Predictions of a model fitted to DFT for possibly hypothetical materials.

amorphous Cu64W24Ge12 oxide | ML-r2SCAN meta-GGA (remark: a learned potential made the glass) | static dielectric constant ε<sub>0</sub> 11.4
a-Hf<sub>0.75</sub>Zr<sub>0.21</sub>Zn<sub>0.04</sub>O<sub>1.96</sub> | ML-r2SCAN meta-GGA (remark: a learned potential made the glass) | static dielectric constant ε<sub>0</sub> 20.3
amorphous Zr39Si38B23 oxide | ML-r2SCAN meta-GGA (remark: a learned potential made the glass) | static dielectric constant ε<sub>0</sub> 9.0
amorphous Hf46Zr31Pb13Sc10 oxide | ML-r2SCAN meta-GGA (remark: a learned potential made the glass) | static dielectric constant ε<sub>0</sub> 21.5
a-Sc<sub>0.61</sub>Hf<sub>0.39</sub>O<sub>1.695</sub> | ML-r2SCAN meta-GGA (remark: a learned potential made the glass) | static dielectric constant ε<sub>0</sub> 20.2
amorphous B60Si18Li12Ta10 oxide | ML-r2SCAN meta-GGA (remark: a learned potential made the glass) | static dielectric constant ε<sub>0</sub> 5.30
amorphous Au41Si37In22 oxide | ML-r2SCAN meta-GGA (remark: a learned potential made the glass) | static dielectric constant ε<sub>0</sub> 10.0
amorphous Si33C37H30 at 1.916 g/cm³ | ML-r2SCAN meta-GGA (remark: a learned potential made the glass) | static dielectric constant ε<sub>0</sub> 6.50
a-Al<sub>0.75</sub>Lu<sub>0.25</sub>O<sub>1.5</sub> | ML-r2SCAN meta-GGA (remark: a learned potential made the glass) | static dielectric constant ε<sub>0</sub> 10.0
amorphous Ga39As26Sn18Zn17 oxide | ML-r2SCAN meta-GGA (remark: a learned potential made the glass) | static dielectric constant ε<sub>0</sub> 11.5
a-Ag<sub>33</sub>Se<sub>60</sub>Si<sub>7</sub> | ML-r2SCAN meta-GGA (remark: a learned potential made the glass) | static dielectric constant ε<sub>0</sub> 19.9
amorphous Ca55Sn26As19 oxide | ML-r2SCAN meta-GGA (remark: a learned potential made the glass) | static dielectric constant ε<sub>0</sub> 12.6
a-Zr<sub>0.39</sub>Si<sub>0.22</sub>Al<sub>0.2</sub>Hf<sub>0.19</sub>O<sub>1.9</sub> | ML-r2SCAN meta-GGA (remark: a learned potential made the glass) | static dielectric constant ε<sub>0</sub> 14.1
a-As<sub>20</sub>Ge<sub>48</sub>S<sub>32</sub> | ML-r2SCAN meta-GGA (remark: a learned potential made the glass) | static dielectric constant ε<sub>0</sub> 19.1
a-Te<sub>0.89</sub>Si<sub>0.11</sub>O<sub>2</sub> | ML-r2SCAN meta-GGA (remark: a learned potential made the glass) | static dielectric constant ε<sub>0</sub> 20.5
a-Al<sub>0.72</sub>La<sub>0.28</sub>O<sub>x</sub>N<sub>y</sub> (N/(N+O) = 0.71) | ML-r2SCAN meta-GGA (remark: a learned potential made the glass) | static dielectric constant ε<sub>0</sub> 16.0
a-As<sub>31</sub>In<sub>23</sub>Te<sub>46</sub> | ML-r2SCAN meta-GGA (remark: a learned potential made the glass) | static dielectric constant ε<sub>0</sub> 22.2
amorphous Al86Nb14 oxide | ML-r2SCAN meta-GGA (remark: a learned potential made the glass) | static dielectric constant ε<sub>0</sub> 10.6
amorphous S27Ga12Sb22Se39 | ML-r2SCAN meta-GGA (remark: a learned potential made the glass) | static dielectric constant ε<sub>0</sub> 19.6
a-Hf<sub>0.53</sub>Al<sub>0.47</sub>O<sub>x</sub>N<sub>y</sub> (N/(N+O) = 0.73) | ML-r2SCAN meta-GGA (remark: a learned potential made the glass) | static dielectric constant ε<sub>0</sub> 18.5
a-Al<sub>0.41</sub>Ca<sub>0.33</sub>Si<sub>0.26</sub>O<sub>1.465</sub> | ML-r2SCAN meta-GGA (remark: a learned potential made the glass) | static dielectric constant ε<sub>0</sub> 8.5
a-S<sub>23</sub>Si<sub>45</sub>Te<sub>32</sub> | ML-r2SCAN meta-GGA (remark: a learned potential made the glass) | static dielectric constant ε<sub>0</sub> 8.9
a-Nb<sub>5</sub>P<sub>5</sub>Se<sub>79</sub>Sr<sub>11</sub> | ML-r2SCAN meta-GGA (remark: a learned potential made the glass) | static dielectric constant ε<sub>0</sub> 12.1
a-In<sub>0.56</sub>Ge<sub>0.21</sub>Sn<sub>0.13</sub>Si<sub>0.1</sub>O<sub>1.72</sub> | ML-r2SCAN meta-GGA (remark: a learned potential made the glass) | static dielectric constant ε<sub>0</sub> 13.0
amorphous Ti50Hf46Ta4 oxide | ML-r2SCAN meta-GGA (remark: a learned potential made the glass) | static dielectric constant ε<sub>0</sub> 23.7
a-Hf<sub>0.49</sub>Zr<sub>0.36</sub>Ti<sub>0.15</sub>O<sub>2</sub> | ML-r2SCAN meta-GGA (remark: a learned potential made the glass) | static dielectric constant ε<sub>0</sub> 22.0
amorphous Si47Al42W11 oxide | ML-r2SCAN meta-GGA (remark: a learned potential made the glass) | static dielectric constant ε<sub>0</sub> 5.58
amorphous Zn67Si24Mo6B3 oxide | ML-r2SCAN meta-GGA (remark: a learned potential made the glass) | static dielectric constant ε<sub>0</sub> 10.2
a-Nb<sub>0.34</sub>Sc<sub>0.34</sub>Si<sub>0.32</sub>O<sub>2</sub> | ML-r2SCAN meta-GGA (remark: a learned potential made the glass) | static dielectric constant ε<sub>0</sub> 13.4
a-Sn<sub>0.53</sub>Al<sub>0.26</sub>In<sub>0.21</sub>O<sub>1.765</sub> | ML-r2SCAN meta-GGA (remark: a learned potential made the glass) | static dielectric constant ε<sub>0</sub> 13.6
a-Sn<sub>0.45</sub>In<sub>0.3</sub>Si<sub>0.2</sub>Hf<sub>0.05</sub>O<sub>1.85</sub> | ML-r2SCAN meta-GGA (remark: a learned potential made the glass) | static dielectric constant ε<sub>0</sub> 13.0
a-Hf<sub>0.52</sub>Al<sub>0.48</sub>O<sub>x</sub>N<sub>y</sub> (N/(N+O) = 0.21) | ML-r2SCAN meta-GGA (remark: a learned potential made the glass) | static dielectric constant ε<sub>0</sub> 15.7